Learned estimates of DFT results for materials that may not exist (not simulated directly):

We ran ML-r2SCANh on NaGa(SeO4)2 [C2/m] and found that its electronic contribution to the dielectric constant is 2.78.
When the (110) surface plane of Nb2InSi2 [P4/mbm] is calculated with ML-r2SCAN, the E_vac − E_F is 4.27 eV.
When LaSc3Ge2C4 [P63/mmc] is calculated with ML-PBEsol, the intrinsic resistivity at 300 K is 35.6 μΩ·cm.
When Sb interstitial migration in LaRh2Sb2 [I4/mmm] (path: the easiest) is calculated with ML-r2SCAN on a learned potential's paths, the migration energy is 0.35 eV.
When La migration by the vacancy mechanism in La11In13Ag6Ge3Pd4 [Cmmm] (path: the easiest) is calculated with ML-r2SCAN on a learned potential's paths, the migration energy is 1.85 eV.
When chromium(III) tantalate (CrTaO4) [I41md] is calculated with ML-HSE06, the electronic contribution to the dielectric constant is 4.98.
We ran ML-r2SCAN+rVV10 with HSE06 band edges on P63/mmc Ti2AlC(0001) on P-3m1 Pr2O2S(01-11) (remark: this method failed a lab check; 4f levels left out) and found that its Φ_Bn is 0.49 eV.
We ran ML-r2SCAN on amorphous P57B23Co9Nb11 (remark: a learned potential made the glass) and found that its density is 4.57 g/cm^3.